Estimates from a network trained on simulations (not simulated directly)

crystal  method  remark  estimated Tauc gap [eV]
glassy 32.5In2O3-30.5SiO2-22.5WO3-14.6SnO2 (mol%)  ML-r²SCAN with HSE06's shift  a learned potential made the glass; this method failed a lab check  3.76
glassy Ge20In9S66Se5  ML-r²SCAN with HSE06's shift  a learned potential made the glass; this method failed a lab check  2.30
glassy 83.7SiO2-10.5P2O5-5.8La2O3 (mol%)  ML-r²SCAN with HSE06's shift  a learned potential made the glass; this method failed a lab check  6.83
amorphous Al56Sr31B13 oxide  ML-r²SCAN with HSE06's shift  a learned potential made the glass; this method failed a lab check  5.44
amorphous Si73Cu13P9La5 oxide  ML-r²SCAN with HSE06's shift  a learned potential made the glass; this method failed a lab check  5.30
amorphous Nb65Si18La17 oxide  ML-r²SCAN with HSE06's shift  a learned potential made the glass; this method failed a lab check  4.37
glassy Al0.74Sc0.26O1.286N0.143  ML-r²SCAN with HSE06's shift  a learned potential made the glass; this method failed a lab check  5.10
amorphous Fe71W29 oxynitride with 14% N  ML-r²SCAN with HSE06's shift  a learned potential made the glass; this method failed a lab check  3.53
glassy 78SiO2-22SrO (mol%)  ML-r²SCAN with HSE06's shift  a learned potential made the glass; this method failed a lab check  6.53
glassy Si0.53Sr0.4B0.07O0.626N0.626  ML-r²SCAN with HSE06's shift  a learned potential made the glass; this method failed a lab check  4.41
amorphous Fe60Lu34Al6 oxide  ML-r²SCAN with HSE06's shift  a learned potential made the glass; this method failed a lab check  4.05
amorphous Sb30As18Ge11S41  ML-r²SCAN with HSE06's shift  a learned potential made the glass; this method failed a lab check  0.99
glassy Ge17Te47S36  ML-r²SCAN with HSE06's shift  a learned potential made the glass; this method failed a lab check  0.87
amorphous Fe78Zr22 oxynitride with 20% N  ML-r²SCAN with HSE06's shift  a learned potential made the glass; this method failed a lab check  3.35
glassy 62.6In2O3-22.8SiO2-8.1MgO-6.5ZrO2 (mol%)  ML-r²SCAN with HSE06's shift  a learned potential made the glass; this method failed a lab check  2.63
glassy As22Ge18Nb27S33  ML-r²SCAN with HSE06's shift  a learned potential made the glass; this method failed a lab check  1.69